Estimated by a model fitted to DFT

crystal, symmetry, case, theory, remark, result
α-Al2O3, R-3c, La on Al's site next to interstitial K, surrogate HSE06, shallow levels aren't counted, (+1/−1) level relative to the valence band maximum 7.52 eV
GaN, P63mc, "Cl migration by the interstitial mechanism, wurtzite, charge +3", ML-predicted r2SCAN, -, migration barrier 1.42 eV
orthorhombic HfO2, No. 29, La_Hf–Nb_Hf complex, surrogate HSE06, -, "association energy (La_Hf (q = -1) + Nb_Hf (q = -4) -> (La_Hf-Nb_Hf) (q = -5), isolated defects minus complex) -0.18 eV"
3C-SiC, -, "ruthenium hopping between interstitial positions, singly positive", ML-r2SCAN, -, migration barrier 2.24 eV
monoclinic ZrO2, No. 14, Ba_Zr–Hf_Zr complex, ML-predicted HSE06, -, "association energy (Ba_Zr (q = +2) + Hf_Zr (q = 0) -> (Ba_Zr-Hf_Zr) (q = +2), isolated defects minus complex) -0.06 eV"
diamond cubic Si, -, S_Si–Mn_i complex, ML-estimated HSE06, shallow levels aren't counted, (+1/0) level's depth below the conduction band minimum 0.11 eV
quartz (SiO2), No. 154, Fe_Si–Cu_i complex, ML-estimated HSE06, -, "association energy (neutral pair from neutral constituents, isolated defects minus complex) 5.8 eV"
ZnO, -, complex of a substitutional boron impurity at the zinc site and a substitutional carbon impurity at the zinc site, ML-estimated HSE06, -, "association energy (B_Zn (q = +1) + C_Zn (q = +2) -> (B_Zn-C_Zn) (q = +3), isolated defects minus complex) -0.02 eV"